In(101)/WSSe monolayer (S side down) contact
functional: ML-r2SCAN+rVV10
work of separation without relaxation: 0.42 J/m^2

As(0001)/PtSe2 monolayer contact
functional: ML-r2SCAN+rVV10
work of separation without relaxation: 0.29 J/m^2

AuIn2(111)/SnS2 monolayer contact
functional: ML-r2SCAN+rVV10
work of separation without relaxation: 0.64 J/m^2

Rh(111)/HfS2 monolayer contact
functional: ML-r2SCAN+rVV10
work of separation without relaxation: 1.64 J/m^2

ZrSiS/PbI2 monolayer contact
functional: ML-r2SCAN+rVV10
work of separation without relaxation: 0.23 J/m^2

ZrTe2/SnO monolayer contact
functional: ML-r2SCAN+rVV10
work of separation without relaxation: 0.21 J/m^2

monolayer PtSe2 on NbSe2
functional: ML-r2SCAN+rVV10
work of separation without relaxation: 0.31 J/m^2

ZrC(100)/MoSSe monolayer (Se side down) contact
functional: ML-r2SCAN+rVV10
work of separation without relaxation: 0.54 J/m^2

Rh(100)/MoSi2N4 monolayer contact
functional: ML-r2SCAN+rVV10
work of separation without relaxation: 0.62 J/m^2

VTe2/SnSe monolayer contact
functional: ML-r2SCAN+rVV10
work of separation without relaxation: 0.37 J/m^2

Ru(0001)/WS2 monolayer contact
functional: ML-r2SCAN+rVV10
work of separation without relaxation: 1.48 J/m^2

NiSi2(110)/WSSe monolayer (Se side down) contact
functional: ML-r2SCAN+rVV10
work of separation without relaxation: 0.36 J/m^2

Al(110)/phosphorene monolayer contact
functional: ML-r2SCAN+rVV10
work of separation without relaxation: 0.93 J/m^2

Hf(0001)/HfS2 monolayer contact
functional: ML-r2SCAN+rVV10
work of separation without relaxation: 2.71 J/m^2

monolayer Bi2Te3 on HfSiS
functional: ML-r2SCAN+rVV10
work of separation without relaxation: 0.30 J/m^2

Ag(110)/GaTe monolayer contact
functional: ML-r2SCAN+rVV10
work of separation without relaxation: 0.64 J/m^2

TiSe2/MoSe2 monolayer contact
functional: ML-r2SCAN+rVV10
work of separation without relaxation: 0.28 J/m^2

AuAl2(111)/arsenene monolayer contact
functional: ML-r2SCAN+rVV10
work of separation without relaxation: 0.78 J/m^2

monolayer ZrSe3 on ZrSiSe
functional: ML-r2SCAN+rVV10
work of separation without relaxation: 0.34 J/m^2

ZrSiS/SnO monolayer contact
functional: ML-r2SCAN+rVV10
work of separation without relaxation: 0.26 J/m^2

TiTe2/SnS monolayer contact
functional: ML-r2SCAN+rVV10
work of separation without relaxation: 0.33 J/m^2

monolayer PdS2 on Bi(01-12)
functional: ML-r2SCAN+rVV10
work of separation without relaxation: 0.37 J/m^2

Zr(0001)/WSSe monolayer (Se side down) contact
functional: ML-r2SCAN+rVV10
work of separation without relaxation: 1.70 J/m^2

ZrSiSe/ZrNCl monolayer contact
functional: ML-r2SCAN+rVV10
work of separation without relaxation: 0.23 J/m^2

monolayer TiS3 on NiSi2(111)
functional: ML-r2SCAN+rVV10
work of separation without relaxation: 0.62 J/m^2

Td-WTe2/SnSe2 monolayer contact
functional: ML-r2SCAN+rVV10
work of separation without relaxation: 0.25 J/m^2

Pt(110)/ZrS3 monolayer contact
functional: ML-r2SCAN+rVV10
work of separation without relaxation: 2.29 J/m^2

Ti2CCl2/GaS monolayer contact
functional: ML-r2SCAN+rVV10
work of separation without relaxation: 0.23 J/m^2

Ru(10-10)/PtSe2 monolayer contact
functional: ML-r2SCAN+rVV10
work of separation without relaxation: 2.58 J/m^2

HfTe2/ZrS2 monolayer contact
functional: ML-r2SCAN+rVV10
work of separation without relaxation: 0.23 J/m^2

Ti(10-11)/MoS2 monolayer contact
functional: ML-r2SCAN+rVV10
work of separation without relaxation: 3.86 J/m^2

Mo(110)/SnS monolayer contact
functional: ML-r2SCAN+rVV10
work of separation without relaxation: 3.93 J/m^2